# Predictions of a model fitted to DFT for possibly hypothetical materials

Calculations on GeRh<sub>3</sub> in Pm-3m with ML-r2SCAN yield an elastic stiffness constant C<sub>44</sub> of 141.9 GPa.

With ML-r2SCAN, we obtain for Li3MoO4F in Pnma an elastic stiffness constant C<sub>44</sub> of 30.6 GPa.

Calculations on La2Ni3LiSi4 in P-4m2 with ML-r2SCAN yield an elastic stiffness constant C<sub>44</sub> of 85.8 GPa.

Calculations on La<sub>5</sub>Al<sub>2</sub>Bi in I4/mcm with ML-r2SCAN yield an elastic stiffness constant C<sub>44</sub> of 26.9 GPa.

Calculations on Cs<sub>4</sub>VSe<sub>4</sub> in P-43n with ML-r2SCAN yield an elastic stiffness constant C<sub>44</sub> of 6.6 GPa.

Calculations on Na<sub>4</sub>Ga<sub>3</sub>Si<sub>3</sub>O<sub>12</sub>Cl in P-43n with ML-r2SCAN yield an elastic stiffness constant C<sub>44</sub> of 29.4 GPa.

Calculations on Al4AgDy12 in No. 229 with ML-r2SCAN yield an elastic stiffness constant C<sub>44</sub> of 37.0 GPa.

Calculations on Y<sub>6</sub>Ga<sub>5</sub>S in C2/m with ML-r²SCAN+rVV10 yield an elastic stiffness constant C<sub>44</sub> of 57.9 GPa.

With ML-r2SCAN, we obtain for cubic HfV<sub>2</sub>O<sub>7</sub> in Pa-3 an elastic stiffness constant C<sub>44</sub> of 34.8 GPa.

Calculations on Gd<sub>2</sub>Lu<sub>6</sub>Be<sub>27</sub>Al<sub>9</sub>Si<sub>12</sub> in I-4m2 with ML-r2SCAN yield an elastic stiffness constant C<sub>44</sub> of 94.4 GPa.

With ML-r2SCAN, we obtain for Sm<sub>4</sub>CuGe<sub>3</sub> in Pmm2 an elastic stiffness constant C<sub>44</sub> of 42.0 GPa.

Calculations on TiPt<sub>6</sub>Sn in P4/mmm with ML-r2SCAN yield an elastic stiffness constant C<sub>44</sub> of 92.1 GPa.

With ML-r2SCAN, we obtain for B2AsTe3 in Pm an elastic stiffness constant C<sub>44</sub> of 26.3 GPa.

Calculations on Zr2Cr3Re in R-3m with ML-r2SCAN yield an elastic stiffness constant C<sub>44</sub> of 67.2 GPa.

Calculations on TiZrBN in P4/nmm with ML-r2SCAN yield an elastic stiffness constant C<sub>44</sub> of 163.2 GPa.

Calculations on Rb<sub>2</sub>Li<sub>3</sub>I<sub>5</sub> in C2/m with ML-r²SCAN+rVV10 yield an elastic stiffness constant C<sub>44</sub> of 5.6 GPa.

With ML-r2SCAN, we obtain for Fe<sub>2</sub>S<sub>3</sub> in R-3c an elastic stiffness constant C<sub>44</sub> of 55.9 GPa.

With ML-r²SCAN+U, we obtain for V<sub>2</sub>WF<sub>8</sub> in C2/m an elastic stiffness constant C<sub>44</sub> of 24.7 GPa.

Calculations on PuRu<sub>3</sub>C in Pm-3m with ML-r2SCAN yield an elastic stiffness constant C<sub>44</sub> of 115.4 GPa.

Calculations on SrTb2ZnGa in I4mm with ML-r2SCAN yield an elastic stiffness constant C<sub>44</sub> of 30.0 GPa.

Calculations on Y<sub>6</sub>Ni<sub>2</sub>Al in Immm with ML-r2SCAN yield an elastic stiffness constant C<sub>44</sub> of 27.7 GPa.

Calculations on Er<sub>3</sub>NiSn<sub>2</sub> in P3m1 with ML-r²SCAN+rVV10 yield an elastic stiffness constant C<sub>44</sub> of 47.1 GPa.

With ML-r2SCAN, we obtain for MoCo<sub>2</sub>Ir in Cmcm an elastic stiffness constant C<sub>44</sub> of 126.4 GPa.

With ML-r2SCAN, we obtain for VGa4Cu3PdN2 in P-4m2 an elastic stiffness constant C<sub>44</sub> of 55.0 GPa.

With ML-r²SCAN+rVV10, we obtain for Sr<sub>6</sub>Ca<sub>3</sub>Sb<sub>2</sub>As<sub>2</sub>P<sub>2</sub> in P2<sub>1</sub>/c an elastic stiffness constant C<sub>44</sub> of 26.8 GPa.

Calculations on Y2NbRhCu2 in P-4m2 with ML-r2SCAN yield an elastic stiffness constant C<sub>44</sub> of 36.9 GPa.

With ML-r2SCAN, we obtain for AlTi<sub>2</sub>Mo in Immm an elastic stiffness constant C<sub>44</sub> of 69.9 GPa.

Calculations on Sr<sub>3</sub>TaFe<sub>2</sub>Ir<sub>2</sub>O<sub>15</sub> in P222<sub>1</sub> with ML-r2SCAN yield an elastic stiffness constant C<sub>44</sub> of 62.8 GPa.

Calculations on SrLi<sub>2</sub>F<sub>4</sub> in C2/m with ML-r2SCAN yield an elastic stiffness constant C<sub>44</sub> of 23.0 GPa.

With ML-r2SCAN, we obtain for LiScP<sub>2</sub>O<sub>7</sub> in P2<sub>1</sub> an elastic stiffness constant C<sub>44</sub> of 44.8 GPa.

With ML-r²SCAN+rVV10, we obtain for Y<sub>3</sub>Se<sub>2</sub> in R-3m an elastic stiffness constant C<sub>44</sub> of 46.4 GPa.

With ML-r2SCAN, we obtain for Y<sub>6</sub>Ir<sub>5</sub>Au in Cmmm an elastic stiffness constant C<sub>44</sub> of 49.2 GPa.